# A fitted model's guesses (not calculations)

ML-r2SCAN meta-GGA predicts that alumina with a crystalline Ti3Mg overlayer (remark: a learned potential made the glass) has a unrelaxed work of separation of 3.72 J/m².

ML-r2SCAN meta-GGA predicts that alumina with a largely disordered Lu3Nb overlayer (remark: a learned potential made the glass) has a unrelaxed work of separation of 4.71 J/m².

ML-r2SCAN meta-GGA predicts that hafnium oxide with a Ti3Cd overlayer (remark: a learned potential made the glass) has a unrelaxed work of separation of 2.94 J/m².

ML-r2SCAN meta-GGA predicts that zirconia with an Ir3In overlayer (remark: a learned potential made the glass) has a unrelaxed work of separation of 1.16 J/m².

ML-r2SCAN meta-GGA predicts that LaNi on amorphous SiO2 (remark: a learned potential made the glass) has a unrelaxed work of separation of 2.19 J/m².

ML-r2SCAN meta-GGA gives silica with a La3Mg overlayer (remark: a learned potential made the glass) a unrelaxed work of separation of 2.69 J/m².

ML-r2SCAN meta-GGA predicts that zirconia with an Y3Ir overlayer (remark: a learned potential made the glass) has a unrelaxed work of separation of 3.98 J/m².

ML-r2SCAN meta-GGA gives Cd3Os on amorphous HfSiO4 (remark: a learned potential made the glass) a unrelaxed work of separation of 0.41 J/m².

ML-r2SCAN meta-GGA gives crystalline Zr3HfN4 on amorphous HfO2 with 4.5 O/nm² between them (remark: a learned potential made the glass) a unrelaxed work of separation of 4.85 J/m².

ML-r2SCAN meta-GGA predicts that alumina with a Cu3Ag overlayer (remark: a learned potential made the glass) has a unrelaxed work of separation of 0.82 J/m².

ML-r2SCAN meta-GGA predicts that crystalline Ta3PdN4 on amorphous ZrO2 (remark: a learned potential made the glass) has a unrelaxed work of separation of 1.56 J/m².

ML-r2SCAN meta-GGA predicts that zirconia with a largely disordered PbZn overlayer, with 7 O/nm² at the interface (remark: a learned potential made the glass) has a unrelaxed work of separation of 3.09 J/m².

ML-r2SCAN meta-GGA gives silica with an InY overlayer (remark: a learned potential made the glass) a unrelaxed work of separation of 1.78 J/m².

ML-r2SCAN meta-GGA predicts that hafnium oxide with an Ir3Co overlayer (remark: a learned potential made the glass) has a unrelaxed work of separation of 1.97 J/m².

ML-r2SCAN meta-GGA predicts that alumina with a La3Lu overlayer (remark: a learned potential made the glass) has a unrelaxed work of separation of 3.45 J/m².

ML-r2SCAN meta-GGA predicts that hafnium silicate with a crystalline HfAlN2 overlayer (remark: a learned potential made the glass) has a unrelaxed work of separation of 2.36 J/m².

ML-r2SCAN meta-GGA gives zirconia with a largely disordered Be3Pt overlayer, with 4.5 O/nm² at the interface (remark: a learned potential made the glass) a unrelaxed work of separation of 4.12 J/m².

ML-r2SCAN meta-GGA predicts that silica with a PtZn overlayer (remark: a learned potential made the glass) has a unrelaxed work of separation of 0.39 J/m².

ML-r2SCAN meta-GGA gives crystalline PbRu on amorphous Al2O3 with 2 O/nm² between them (remark: a learned potential made the glass) a unrelaxed work of separation of 1.16 J/m².

ML-r2SCAN meta-GGA predicts that hafnium silicate with a Zn3Os overlayer (remark: a learned potential made the glass) has a unrelaxed work of separation of 0.70 J/m².

ML-r2SCAN meta-GGA gives hafnium oxide with a MgNi overlayer (remark: a learned potential made the glass) a unrelaxed work of separation of 2.03 J/m².

ML-r2SCAN meta-GGA gives hafnium oxide with a largely disordered YTa overlayer (remark: a learned potential made the glass) a unrelaxed work of separation of 4.10 J/m².

ML-r2SCAN meta-GGA gives zirconia with a crystalline W3Ta overlayer (remark: a learned potential made the glass) a unrelaxed work of separation of 3.49 J/m².

ML-r2SCAN meta-GGA gives zirconia with a crystalline NbZrC2 overlayer (remark: a learned potential made the glass) a unrelaxed work of separation of 1.92 J/m².

ML-r2SCAN meta-GGA gives alumina with a Mo3Ru overlayer, with 4.5 O/nm² at the interface (remark: a learned potential made the glass) a unrelaxed work of separation of 2.23 J/m².

ML-r2SCAN meta-GGA gives Sr3Ru on amorphous Al2O3 with 4.5 O/nm² between them (remark: a learned potential made the glass) a unrelaxed work of separation of 2.35 J/m².

ML-r2SCAN meta-GGA gives hafnium oxide with a MnW overlayer, with 2 O/nm² at the interface (remark: a learned potential made the glass) a unrelaxed work of separation of 3.06 J/m².

ML-r2SCAN meta-GGA predicts that hafnium oxide with an Ir3Y overlayer (remark: a learned potential made the glass) has a unrelaxed work of separation of 3.04 J/m².

ML-r2SCAN meta-GGA gives crystalline Ni3Ru on amorphous HfO2 with 2 O/nm² between them (remark: a learned potential made the glass) a unrelaxed work of separation of 1.94 J/m².

ML-r2SCAN meta-GGA predicts that hafnium oxide with a largely disordered BeNi overlayer (remark: a learned potential made the glass) has a unrelaxed work of separation of 3.11 J/m².

ML-r2SCAN meta-GGA predicts that hafnium silicate with a Tc3Ni overlayer, with 7 O/nm² at the interface (remark: a learned potential made the glass) has a unrelaxed work of separation of 1.35 J/m².

ML-r2SCAN meta-GGA gives hafnium silicate with a VGa overlayer (remark: a learned potential made the glass) a unrelaxed work of separation of 0.53 J/m².